Machine-learning estimates, not calculations

- rhombohedral aluminum oxide (Al2O3) (R-3c), iron diffusing interstitially, corundum, charge state 0: surrogate DFT (r2SCAN) migration barrier 2.04 eV